Formula; Symmetry; Case; Theory; Remark; Result
Rb16HgMn4P8; R-3m; temperature: 300; ML-r²SCAN; -; isotopically pure average lattice thermal conductivity at 300 K (r2SCAN, BTE) 0.40 W/m·K
CeGeIn4; P-3m1, #164; -; ML-r²SCAN; -; predicted E_gap 0.00 eV
Ta3Sb7Pt3Se9; Cmmm; (010) surface; ML-r²SCAN+rVV10; -; specific surface energy 0.29 J m-2
Si1−xGex (x = 0.75)–Sn heterointerface, coherently strained to (001)-oriented Ge; -; -; ML-HSE06 + SOC; this method failed a lab check; conduction band discontinuity ΔE_c (positive if higher in Sn) 0.06 eV